# Estimates from a network trained on simulations (not simulated directly)

ML-r²SCAN+rVV10 gives glassy Ge34As7Te36Se23 (at.%) (remark: a learned potential made the glass) a Young modulus of 21.9 GPa.
ML-r2SCAN meta-GGA predicts that melt-quenched amorphous Mo49Al38W13 (at.%) (remark: a learned potential made the glass; the modulus is about 15% above a fully relaxed glass's) has a Young modulus of 174 GPa.
ML-r²SCAN+rVV10 predicts that glassy HfO2–Lu2O3–La2O3–Sc2O3 (49.6 mol% HfO2, 21.8 mol% Lu2O3, 18.8 mol% La2O3, 9.8 mol% Sc2O3) (remark: a learned potential made the glass) has a Young modulus of 115 GPa.
ML-r²SCAN+rVV10 gives glassy SnO2–In2O3–MgO–ZnO (51.5 mol% SnO2, 22.7 mol% In2O3, 17.2 mol% MgO, 8.6 mol% ZnO) (remark: a learned potential made the glass) a Young modulus of 119 GPa.
ML-r²SCAN+rVV10 predicts that glassy TeO2–BaO–WO3 (56 mol% TeO2, 40 mol% BaO, 4 mol% WO3) (remark: a learned potential made the glass) has a Young modulus of 32.4 GPa.
ML-r²SCAN+rVV10 predicts that glassy HfO2–TiO2–Al2O3–SrO (44.4 mol% HfO2, 34.4 mol% TiO2, 11.1 mol% Al2O3, 10 mol% SrO) (remark: a learned potential made the glass) has a Young modulus of 127 GPa.
ML-r2SCAN meta-GGA gives glassy W74Zn9N17 (at.%) (remark: a learned potential made the glass; the modulus is about 15% above a fully relaxed glass's) a Young modulus of 219 GPa.
ML-r²SCAN+rVV10 predicts that glassy Hf0.57Zr0.23Al0.2O1.71N0.13 (remark: a learned potential made the glass) has a Young modulus of 152 GPa.
ML-r2SCAN meta-GGA predicts that glassy Cr9Si8B12P71 (at.%) (remark: a learned potential made the glass; the modulus is about 15% above a fully relaxed glass's) has a Young modulus of 73 GPa.
ML-r²SCAN+rVV10 gives glassy ZrO2–Al2O3–SiO2 (73.3 mol% ZrO2, 11.1 mol% Al2O3, 15.6 mol% SiO2) (remark: a learned potential made the glass) a Young modulus of 130 GPa.
ML-r²SCAN+rVV10 predicts that amorphous Ta76La24 oxide (remark: a learned potential made the glass) has a Young modulus of 86 GPa.
ML-r²SCAN+rVV10 gives glassy Y0.76P0.24O0.7N0.7 (remark: a learned potential made the glass) a Young modulus of 112 GPa.
ML-r²SCAN+rVV10 gives glassy Hf0.52B0.25Al0.14Ba0.09O1.01N0.47 (remark: a learned potential made the glass) a Young modulus of 115 GPa.
ML-r²SCAN+rVV10 gives glassy Ge0.73Si0.14B0.13O0.77N0.77 (remark: a learned potential made the glass) a Young modulus of 104 GPa.
ML-r²SCAN+rVV10 predicts that glassy La0.61Si0.28Al0.11O0.45N0.8 (remark: a learned potential made the glass) has a Young modulus of 95 GPa.
ML-r²SCAN+rVV10 predicts that glassy La51Sn13As15Te21 (at.%) (remark: a learned potential made the glass) has a Young modulus of 46.4 GPa.
ML-r²SCAN+rVV10 gives glassy P2O5–TeO2 (57.5 mol% P2O5, 42.5 mol% TeO2) (remark: a learned potential made the glass) a Young modulus of 53 GPa.
ML-r²SCAN+rVV10 predicts that amorphous Al65Si35 oxynitride with 65% N (remark: a learned potential made the glass) has a Young modulus of 209 GPa.
ML-r²SCAN+rVV10 predicts that glassy Zr51Si32C9H8 (at.%, density 1.887 g/cm³) (remark: a learned potential made the glass) has a Young modulus of 119 GPa.
ML-r²SCAN+rVV10 predicts that glassy In2O3–P2O5 (96 mol% In2O3, 4 mol% P2O5) (remark: a learned potential made the glass) has a Young modulus of 105 GPa.
ML-r²SCAN+rVV10 gives amorphous Sb31Se55Si14 (remark: a learned potential made the glass) a Young modulus of 17.1 GPa.
ML-r²SCAN+rVV10 gives glassy ZnO–SnO2–WO3 (50 mol% ZnO, 28 mol% SnO2, 22 mol% WO3) (remark: a learned potential made the glass) a Young modulus of 86 GPa.
ML-r²SCAN+rVV10 gives glassy Ge21As12Se67 (at.%) (remark: a learned potential made the glass) a Young modulus of 14.1 GPa.
ML-r2SCAN meta-GGA gives melt-quenched amorphous Fe57Hf13Ta8Si22 (at.%) (remark: a learned potential made the glass; the modulus is about 15% above a fully relaxed glass's) a Young modulus of 151 GPa.
ML-r2SCAN meta-GGA gives amorphous Fe73Hf13B14 (remark: a learned potential made the glass; the modulus is about 15% above a fully relaxed glass's) a Young modulus of 145 GPa.
ML-r²SCAN+rVV10 gives glassy GeO2–SiO2–TiO2 (52 mol% GeO2, 24 mol% SiO2, 24 mol% TiO2) (remark: a learned potential made the glass) a Young modulus of 53 GPa.
ML-r²SCAN+rVV10 gives glassy La36Ge23Te41 (at.%) (remark: a learned potential made the glass) a Young modulus of 39.9 GPa.
ML-r²SCAN+rVV10 predicts that glassy Na22C44H34 (at.%, density 2.321 g/cm³) (remark: a learned potential made the glass) has a Young modulus of 134 GPa.
ML-r²SCAN+rVV10 predicts that glassy Al2O3–HfO2–TiO2 (24.2 mol% Al2O3, 38.5 mol% HfO2, 37.3 mol% TiO2) (remark: a learned potential made the glass) has a Young modulus of 144 GPa.
ML-r²SCAN+rVV10 gives glassy SiO2–La2O3 (90.7 mol% SiO2, 9.3 mol% La2O3) (remark: a learned potential made the glass) a Young modulus of 65 GPa.
ML-r²SCAN+rVV10 gives glassy SnO2–Ga2O3–Al2O3–SiO2 (65 mol% SnO2, 17.5 mol% Ga2O3, 7.5 mol% Al2O3, 10 mol% SiO2) (remark: a learned potential made the glass) a Young modulus of 127 GPa.
ML-r2SCAN meta-GGA predicts that melt-quenched amorphous Fe75Al13Si12 (at.%) (remark: a learned potential made the glass; the modulus is about 15% above a fully relaxed glass's) has a Young modulus of 149 GPa.